Calculated results with some random noise added

formula  symmetry  system  functional  remark  result
3C-SiC  -  C vacancy beside B on the C site  approximate HSE06  -  transition level below conduction band (+1/0) 0.08 eV
α-Al2O3  -  1NN complex of a vacancy left by a missing Al atom with one C atom in place of a host Al atom  approximate HSE06  C_Al–v_Al(-3) may not be converged  energy of the -2/-3 transition below the conduction band bottom 1.92 eV
diamond cubic Si  Fd-3m  nearest-neighbor pair of a C_i interstitial and a C_Si substitution  approximate HSE06  -  charge transition level (0/-1) below the conduction band minimum 0.22 eV
bixbyite In2O3  Ia-3  Ga on In's site next to interstitial O  approximate HSE06  -  transition level below conduction band (+1/0) 1.58 eV
monoclinic ZrO2  P21/c  1NN complex of Ge on the Zr sublattice with the Ge-on-Zr substitution  approximate HSE06  -  distance of the 0/-2 level below the conduction band 1.54 eV
hafnon (HfSiO4)  -  P_Si substitutional defect paired with the V_O defect at nearest-neighbour distance  approximate HSE06  -  +1/-1 level below the conduction band minimum 1.11 eV
β-Si3N4  -  oxygen atom at an interstitial site  approximate HSE06  -  +1/0 thermodynamic level below the CBM 5.79 eV